Properties predicted by machine learning for possibly hypothetical materials (not calculations)

orthorhombic CoSn<sub>2</sub>Si<sub>2</sub> [Pmmn] by ML-DFT-r2SCAN -> universal anisotropy 1.07
Ni4Rh4W [C2/m] by ML-DFT-r2SCAN -> v<sub>m</sub> 3.44 km/s
tetragonal ZnF<sub>2</sub> [P4<sub>2</sub>/mnm] by ML-DFT-r2SCAN -> Pugh's ratio B/G 3.10
monoclinic Sr<sub>3</sub>Au<sub>2</sub>Sn<sub>2</sub> [C2/m] by ML-DFT-r2SCAN -> E<sub>coh</sub> (SOC) 3.42 eV/atom
Er2Pd2O7 [Pc] by ML-DFT-HSE06 -> below-bandgap Fresnel reflectance 0.199
HfNbInP4 [P3m1] by ML-DFT-r2SCAN -> energy of cohesion 4.80 eV/atom
triclinic Hf<sub>6</sub>Ta<sub>2</sub>MoPd<sub>3</sub> [P1] by ML-DFT-r2SCAN -> average interband ε₂ between 800 and 2500 nm 46.0
Ba4Mg4TeS7 [P63mc] by ML-DFT-r2SCAN -> predicted minimum direct band gap 2.27 eV
tetragonal LuTiSi [P4/nmm] by ML-DFT-r2SCAN -> λ<sub>dip</sub> (reflectance) 673 nm
LuSc3(BO3)4 [Fdd2] by ML-DFT-r2SCAN -> predicted min. direct gap (incl. SOC) 5.00 eV
Sr2MgSe3S2 [P-1] by ML-DFT-r2SCAN -> r2SCAN E<sub>g</sub> w/o SOC 1.17 eV
erniggliite (Tl<sub>2</sub>SnAs<sub>2</sub>S<sub>6</sub>) by ML-r2SCAN+rVV10 -> Pugh's ratio B/G 2.00
iron(110) deposited on bismuth oxide (010) by ML-r2SCAN+rVV10 -> separation between the metal and substrate slabs 1.46 Å
monoclinic Hf<sub>3</sub>TiIn<sub>3</sub>Rh [P2/c] by ML-DFT-r2SCAN -> 12 component of the elastic stiffness tensor in Voigt notation 79 GPa
monoclinic C<sub>18</sub>H<sub>12</sub>N<sub>2</sub>S<sub>2</sub> [C2] by ML-r2SCAN and r2SCAN+rVV10 -> birefringence δ 0.381
cubic MgCl<sub>2</sub> [Pa-3] by ML-DFT-r2SCAN -> hole Fröhlich coupling constant 6.2
orthorhombic Y<sub>12</sub>Co<sub>5</sub>Sb [Immm] by ML-DFT-r2SCAN -> density 5.52 g/cm^3
rhombohedral Ag<sub>2</sub>Nb<sub>4</sub>O<sub>11</sub> [R3c] by ML-DFT-r2SCAN -> predicted minimum direct band gap 2.65 eV
tetragonal Ni<sub>2</sub>PdMn<sub>2</sub> [P4/mbm] by ML-DFT-r2SCAN -> imaginary part of the dielectric constant at a wavelength of 633 nm 22.9
LuHf14Zn7B16C [Amm2] by ML-DFT-r2SCAN -> intensity reflection coefficient at 650 nm 48.9 %
rhombohedral Ta<sub>6</sub>Al<sub>7</sub> [R-3m] by ML-DFT-r2SCAN -> Im ε<sub>inter</sub> at ħω = 5 eV 10.6
orthorhombic AgNbV [Amm2] by ML-DFT-r2SCAN -> magnetic moment per atom 0.000 μB/atom
MgZrWO6 [P-31c] by ML-DFT-r2SCAN -> longitudinal speed of sound 6.28 km/s
monoclinic CaIrZn<sub>3</sub> [C2/m] by ML-DFT-r2SCAN -> root-mean-square Fermi velocity 5.00 ×10⁵ m/s